Values estimated by a neural network for possibly hypothetical materials

Crystal; Symmetry; Theory; Result
tetragonal Li6S10O5; P-4; ML-r²SCAN; high-frequency dielectric constant 3.28
tetragonal V5Tl3Ba4O18; I-42m; ML-r²SCAN; high-frequency dielectric constant 3.81
LuAg(CO3)2; C2/c; ML-HSE06, on the structure from r2SCAN+U; high-frequency dielectric constant 2.98
triclinic CrMnO3; P-1; ML-r2SCAN+U and HSE06; high-frequency dielectric constant 5.60
Hf2TiN4; P2/c; ML-r²SCAN; high-frequency dielectric constant 11.1
Sr4SnSe2S3; Imm2; ML-r2SCAN and r2SCAN+rVV10; high-frequency dielectric constant 6.46
trigonal La2NaNO2; P-3m1; ML-r²SCAN; electronic dielectric permittivity εel (r2SCAN meta-GGA) 5.17
LiBa3SbO6; P-1; ML-HSE06; high-frequency dielectric constant 3.58